Estimates for ideal, clean interfaces

* fcc Au(100) covered by orthorhombic Ti6Ge5(110): ML-predicted r2SCAN+rVV10 W_sep 2.87 J/m2
* cubic VN(100) covered by tetragonal W2B(211): ML-predicted r2SCAN+rVV10 W_sep 2.94 J/m2
* tetragonal SnO2(100) covered by pyrite-type PdSb2(100): ML-predicted r2SCAN+rVV10 (remark: this method failed a lab check: work of separation) W_sep 0.67 J/m2
* D03 Fe3Al(100) covered by L12 CuAu3(111): ML-predicted r2SCAN+rVV10 W_sep 3.28 J/m2